{"formula": "Fm-3m SrS(100) on C2/c Nb2O5(100), fit 2", "xc": "ML-r2SCAN+rVV10", "remark": "this method failed a lab check", "work of separation [J/m²]": 0.61}
{"formula": "In0.3125Al0.3125Ga0.375N/ZnO heterojunction, pseudomorphic on GaN(0001)", "xc": "ML-HSE06 with spin–orbit coupling", "remark": "this method failed a lab check", "electron barrier from the first layer into the second [eV]": 0.09}
{"formula": "interface between Pb(111) and ZnO(11−20)", "xc": "ML-r2SCAN+rVV10", "remark": "this method failed a lab check", "work of separation [J/m²]": 0.71}
{"formula": "orthorhombic AlLa3Si2", "sg": "Cmcm, #63", "case": "(010)-oriented surface", "xc": "ML-r2SCAN", "work function [eV]": 2.25}
{"formula": "orthorhombic K7Mo3O13", "sg": "Cmc2_1, #36", "case": "(010)-oriented surface, from the bulk band edges", "xc": "ML-HSE06", "ionization energy [eV]": 5.71}
{"formula": "CsLi2Sb", "sg": "Cmcm", "xc": "ML-r2SCAN+rVV10", "mean linear thermal expansion at 300 K [ppm/K]": 28.5}
{"formula": "amorphous Si–Hf–Y–O (21.3 at.% Si, 9.8 at.% Hf, 2.7 at.% Y and 66.2 at.% O)", "xc": "ML-r2SCAN+rVV10", "remark": "a learned potential made the glass", "density [g/cm³]": 4.34}
{"formula": "tetragonal Cu15Ga2Ge7Mg2Sn7Sr7", "sg": "I4/mmm, #139", "xc": "ML-r2SCAN", "bulk modulus [GPa]": 70}